Approximate values from a learned model for real and hypothetical materials.

Formula  Symmetry  Functional  Electron effective mass m* [m_0]
Ca$_{2}$HfBiRuI$_{7}$  P31m  ML-r2SCAN+rVV10  1.3
Sr$_{2}$PtHfO$_{6}$  Fm$\bar{3}$m  ML-r²SCAN  0.5
NaIn$_{2}$ReCl$_{8}$  P3m1  ML-r2SCAN+rVV10  6
LaHfF$_{7}$  P2$_{1}$/c  ML-r²SCAN  28
Ba$_{3}$CaO$_{4}$  Amm2  ML-r²SCAN  0.6
InLu$_{2}$BO$_{6}$  C2/c  ML-r2SCAN+rVV10  0.5
NiMo$_{2}$O$_{7}$  P2$_{1}$/c  ML-r2SCAN+U  6
C4H16Cl2N8PdS4  I4  ML-r2SCAN+rVV10  5
NbGe$_{3}$SeS$_{6}$  Fdd2  ML-r2SCAN+rVV10  1.9
H$_{30}$C$_{26}$SeSCl$_{2}$  P$\bar{6}$m2  ML-r2SCAN+rVV10  3
Sr$_{2}$Si$_{5}$N$_{8}$  Pnma  ML-r2SCAN+rVV10  0.8
Ra$_{2}$ScGaO$_{5}$  Imma  ML-r²SCAN  0.4
Sr$_{2}$PaNpO$_{8}$  P$\bar{3}$1c  ML-r²SCAN  24
Cs$_{2}$RbAmFeS$_{5}$  P$\bar{1}$  ML-r2SCAN+rVV10  8
Rb$_{2}$Pd$_{3}$O$_{4}$  Fmmm  ML-r2SCAN+rVV10  5
La$_{2}$VBiMoO$_{10}$  P1  ML-r²SCAN  6
MnTi$_{5}$(PO$_{4}$)$_{6}$  P1  ML-r2SCAN+U  33
LaAl$_{3}$Te$_{6}$  P2$_{1}$/c  ML-r2SCAN+rVV10  1.0
VFe$_{3}$Te$_{3}$I$_{3}$O$_{14}$  C2/c  ML-r2SCAN+U+rVV10  11
Ca$_{2}$Mg$_{3}$F$_{10}$  Pc  ML-r²SCAN  0.6
FeCoTe₂Se₂N₄  R3, rhombohedral  ML-r2SCAN+rVV10  5
Tl$_{2}$PCl$_{3}$F$_{2}$  P$\bar{1}$  ML-r2SCAN+rVV10  0.9
H$_{2}$C$_{3}$  P$\bar{4}$2$_{1}$c  ML-r2SCAN+rVV10  1.9
TlSbF$_{4}$  C2/c  ML-r²SCAN  1.0